| crystal | symmetry | functional | hydrostatic bulk modulus [GPa] |
|---|---|---|---|
| barium iron germanide BaFeGe | No. 1 | ML-r²SCAN | 36 |
| Cs6Ti3Se2SO6 | P-1 | ML-r²SCAN | 21 |
| CaTeAgAs2 | No. 119 | ML-r²SCAN | 52 |
| RbCdCl2F | No. 123 | ML-r²SCAN+rVV10 | 42 |
| iron aluminum vanadium oxide FeAl2VO6 | No. 15 | ML-r²SCAN+U | 178 |
| Hf-Mn-Co compound Hf6MnCo5 | No. 65 | ML-r²SCAN | 158 |
| Sr2TlO4 | I4/mmm | ML-r²SCAN | 100 |
| molybdenum sulfide MoS3 | No. 164 | ML-r²SCAN+rVV10 | 29 |
| HfPtIrAl | F-43m | ML-r²SCAN | 206 |
| Ca-Y-Pt compound CaYPt | No. 129 | ML-r²SCAN | 54 |
| ZrOS | No. 156 | ML-r²SCAN+rVV10 | 124 |
| Ga16CuAs15I2 | No. 2 | ML-r²SCAN+rVV10 | 57 |